Estimates, from a fitted model

ML-estimated band gap [eV]
Pr3SiSb3Se2: 0.74
Na6PS5I: 3.19
CeErSe3 (space group Pnma): 1.12
Na6TaVS8: 2.15
Cd0.55B0.26Sb0.45Te0.74: 0.93
MgSnP2: 1.92
FeB2S4: 1.96
K2BaSnTe4: 1.55